Estimates for ideal, clean interfaces

At the ML-r2SCAN+rVV10 level, La2BiO2(101) (I4/mmm)/Co2MnSn(110) (Fm-3m) shows a work of separation W_sep of 1.71 J/m^2. According to ML-r2SCAN+rVV10, Zr3AlN(010) (Cmcm)/Pt(100) (Fm-3m) has a work of separation W_sep of 6.18 J/m^2. At the ML-r2SCAN+rVV10 level, Pm-3m TbMg(100) on Fm-3m Th(100) shows a work of separation W_sep of 2.05 J/m^2. At the ML-r2SCAN+rVV10 level, Be(0001) (P6_3/mmc)/CsS(010) (Immm) (remark: this method failed a lab check: work of separation) shows a work of separation W_sep of 0.81 J/m^2.